These calculated values have been blurred a little, so none is exact

Si2N2O (space group Cmc21), F on O's site next to a vacancy of N; approximate HSE (remark: F_O–v_N can rearrange into a lower defect; at or just beyond a band edge in HSE06); transition level above valence band (-2/-3) 6.98 eV
bixbyite In2O3 (space group Ia-3), C on O's site next to Zr on In's site; approximate HSE (remark: the host may rearrange around C_O–Zr_In(+5); C_O–Zr_In(+5) may not be converged; C_O–Zr_In(+2) has rearranged away from the named sites); transition level above valence band (+5/+2) 1.95 eV